{"formula": "Fm-3m Au(100) on Cmce Ba2PdF6(100)", "xc": "ML-r²SCAN+rVV10 with HSE06 band edges", "remark": "this method failed a lab check", "electron Schottky barrier [eV]": 1.19}
{"formula": "Fm-3m VN(100) on F-43m GaSb(100), fit 2", "xc": "ML-r²SCAN+rVV10", "remark": "this method failed a lab check", "interfacial work of separation [J m-2]": 0.91}
{"formula": "interface of Cd0.8125Zn0.1875Se with Hg0.3125Zn0.6875Se0.375Te0.625 (substrate: Zn0.75Mg0.25Te(110))", "xc": "ML-HSE06 + spin-orbit coupling", "remark": "this method failed a lab check", "conduction band discontinuity ΔE_c (positive if higher in Hg0.3125Zn0.6875Se0.375Te0.625) [eV]": 0.20}
{"formula": "Au2Fr2Pt5SbTi", "sg": "P4/mmm, No. 123", "xc": "ML-DFT-r2SCAN", "Drude plasma energy ħΩ_p [eV]": 3.12}